Task: estimate the ML-HSE06+SOC result for the interface of GaAs1−xSbx (x = 0.5) with InxAl1−xAs (x = 0.75), pseudomorphic on In0.375Ga0.625As(001) (remark: this method failed a lab check).
Answer: hole barrier from the first layer into the second 0.45 eV

Q: What does ML-r2SCAN with HSE06 band edges give for the point defect N(S) in AgGaS4Si [I-4, no. 82] (remark: further charges may be stable)?
A: The transition level above valence band (0/-1) is 0.97 eV.

Task: estimate the ML-HSE06 hybrid DFT result for NaPb2IO6 [P21/c].
Answer: predicted band gap 4.33 eV

Task: estimate the ML model of the study of adsorption in HSE06 (starting from r2SCAN's structures) result for the (1 1 0) surface plane of CoFe4Ge [P4/mmm, no. 123].
Answer: adsorption energy of O by HSE06 -0.69 eV

Q: What does ML-r2SCAN meta-GGA give for Ge2MgSiW6Zr6 [P1, no. 1] (remark: without LO-TO splitting)?
A: The top optical phonon is 330 cm-1.

Task: estimate the ML-r2SCAN meta-GGA result for AgAlMg14Sr3Zn2 [P-6m2, no. 187].
Answer: predicted band gap 0.00 eV

Q: What does ML-r2SCAN+rVV10 give for Pd(OAc)2 (PdH6C4O4) [P2_1/m, no. 11]?
A: The mean electron mass is 5.7 m_e.

Q: What does ML-HSE06 hybrid DFT give for the (1 1 0) surface plane of zinc orthosilicate (Zn2SiO4) [P4_322, no. 95] (from the bulk band edges)?
A: The ionization energy is 8.06 eV.

Q: What does ML-r2SCAN+rVV10 give for Ba9Ca2La8Ag3Po6S19 [C2/m]?
A: The energy of formation is -2.11 eV/atom.

Task: estimate the ML-r2SCAN+rVV10 result for Br18Cs2Hg3PdPr6 [P-1, no. 2].
Answer: mean electron mass 6.2 m_e

Q: What does ML-r2SCAN meta-GGA give for amorphous Ni69B24P7 (remark: a learned potential made the glass)?
A: The density is 7.93 g/cm³.

Q: What does an ML model of a dielectric-dependent hybrid+SOC give for the interface of SrxCa1−xHfO3 (x = 0.5) with KNbO3, pseudomorphic on SrTiO3(001) (remark: this method failed a lab check)?
A: The hole barrier from the first layer into the second is -0.24 eV.